Surrogate-model predictions for known or invented materials (not simulated directly):

[ML-r2SCAN] hexagonal Ba-Rh-Cu compound BaRh3Cu2 (#191): free-carrier plasma frequency = 3.51 eV
[ML-r2SCAN] ScCo3C (Pm-3m): free-carrier plasma frequency = 2.13 eV
[ML-r2SCAN, from the Fermi surface] Y5Au2Sb (I4/mcm): mean free-carrier plasma frequency ω_pl = 2.07 eV
[ML-r2SCAN] orthorhombic Gd-Ni-Ga compound GdNiGa4 (#63): free-carrier plasma frequency = 4.30 eV